Estimates for ideal, clean interfaces

Ta4AlC3(0001) deposited on Sr2PdO3(001) by surrogate r2SCAN+rVV10 (remark: this method failed a lab check: work of separation) => W_sep 1.76 J/m2
cadmium(10-10) deposited on KAgO(101) by surrogate r2SCAN+rVV10 (remark: this method failed a lab check: work of separation) => W_sep 0.63 J/m2
Pnma Co2Si(001) on Pnma SrCaSi(100) by surrogate r2SCAN+rVV10 (remark: this method failed a lab check: work of separation) => W_sep 1.68 J/m2
LaRh2(110) deposited on boron subarsenide (10-11) by surrogate r2SCAN+rVV10 (remark: this method failed a lab check: work of separation) => W_sep 3.73 J/m2
aluminum(100) deposited on sodium bromide (100) by surrogate r2SCAN+rVV10 (remark: this method failed a lab check: work of separation) => W_sep 0.27 J/m2
Pm-3m VTc(110) on P-1 In4Sn3O12(01-1) by surrogate r2SCAN+rVV10 (remark: this method failed a lab check: work of separation) => W_sep 2.93 J/m2
niobium gallium carbide (0001) deposited on sodium magnesium fluoride (010) by surrogate r2SCAN+rVV10 (remark: this method failed a lab check: work of separation) => W_sep 0.91 J/m2
hafnium diboride (11-20) deposited on calcium orthostannate (010) by surrogate r2SCAN+rVV10 (remark: this method failed a lab check: work of separation) => W_sep 3.15 J/m2
niobium digermanide (0001) deposited on titanium carbide (100) by surrogate r2SCAN+rVV10 => W_sep 2.3 J/m2
P3121 GeO2(10-10) on R-3m Ba3V2O8(0001) by surrogate r2SCAN+rVV10 => W_sep 0.72 J/m2
sodium(110) on a wurtzite-structured beryllium oxide (11−20) substrate by surrogate r2SCAN+rVV10 (remark: this method failed a lab check: a work of adhesion's change between two substrates) => W_sep 0.35 J/m2
SrZnF4(001) deposited on CsAgO(110) by surrogate r2SCAN+rVV10 => W_sep 0.33 J/m2